Estimates, from a fitted model

Columns: ML-estimated band gap [electronvolts]; ML-estimated energy of formation [eV/atom]; ML-estimated volume modulus [GPa]; ML-estimated Debye temperature Θ_D [K]
As4 K2 O14 Pt3 2.5, -1.3, 38.6, 260
Ba3 O5 Ti1 3.8, -3.2, 75, 310
Sn0.44Mn0.56S 1.4, -0.75, 42.7, 260
FeCuMo3O8 0.9, -1.8, 165, 450
SiSe0.12S1.88 3.3, -0.8, 16.7, 230
Br6 Li3 Sm1 5.0, -2.0, 21.5, 190
CsPbBr1.7Cl1.3 (Pnma) 2.6, -1.5, 17.2, 130
H2 Ho1 O5 V1 3.3, -2.4, 84, 400